{"compound": "Ta₇AlC₂N₆", "space_group": "Pm", "system": "(001) facet", "method": "ML-RPBE", "CO adsorption energy (RPBE) [eV]": -1.04}
{"compound": "BiSnTe₂", "space_group": "R-3m", "system": "(10-17) facet", "method": "an ML model of the study of adsorption in HSE06 (starting from r2SCAN+rVV10's structures)", "HSE06 adsorption energy of O [eV]": 1.13}
{"compound": "BaIr2In3", "space_group": "P6/mmm", "system": "(10-10) surface", "method": "ML-RPBE", "ΔE_O (RPBE) [eV]": -0.15}
{"compound": "Ni₂HfGe", "space_group": "Fm-3m", "system": "(311) facet", "method": "ML-RPBE", "ΔE_C (RPBE) [eV]": 1.61}
{"compound": "ThOs2P2", "space_group": "I4/mmm", "system": "(100) surface", "method": "ML-r²SCAN", "ΔE_CO* (r2SCAN) [eV]": -2.33}
{"compound": "titanium disulfide", "space_group": "P6/mmm", "system": "(0001) facet", "method": "ML-RPBE", "ΔE_H (RPBE) [eV]": 0.24}
{"compound": "Ni₂Pd₂P₃Ge", "space_group": "P4/mmm", "system": "(110) facet", "method": "ML-r²SCAN", "meta-GGA (r2SCAN) adsorption energy for *S [eV]": -0.77}
{"compound": "Mg2Ta5C6", "space_group": "R-3m", "system": "(01-12) surface", "method": "ML-r²SCAN", "meta-GGA (r2SCAN) adsorption energy for *H [eV]": -0.77}
{"compound": "Bi₄B₄Se₅S₇", "space_group": "P1", "system": "(011) facet", "method": "an ML model of the study of adsorption in HSE06 (starting from r2SCAN+rVV10's structures)", "ΔE_ads(CO) at the HSE06 level [eV]": -0.32}
{"compound": "Ir₉Ga₈Sb₂", "space_group": "P4₂22", "system": "(100) facet", "method": "ML-RPBE", "ΔE_Cl (RPBE) [eV]": -0.58}
{"compound": "LaCo₃B₂", "space_group": "P6/mmm", "system": "(10-11) facet", "method": "ML-RPBE", "ΔE_N (RPBE) [eV]": -1.11}
{"compound": "Co2Be", "space_group": "Pnma", "system": "(210) surface", "method": "ML-RPBE", "ΔE_C (RPBE) [eV]": 1.80}